Output of a DFT surrogate for real and hypothetical materials (not first-principles results)

ML-DFT-r2SCAN run on VTaC2 (R-3m), neutral Va_C defect, carbon-rich environment finished: defect formation energy = 0.00 eV
ML-DFT-r2SCAN run on (201)-oriented Rb2Na3Co5Se10 surface (P2221) finished: surface energy = 0.37 J/m2
ML-r2SCAN+rVV10 with HSE06 band edges run on SnSeS (P3m1), Tb on Sn's site (remark: further charges may be stable; 4f levels left out) finished: transition level above valence band (0/-1) = 0.46 eV
ML-DFT-r2SCAN run on Cs2KTlO3 (C2/m), neutral v_Tl defect, thallium-rich environment finished: defect formation energy = 3.87 eV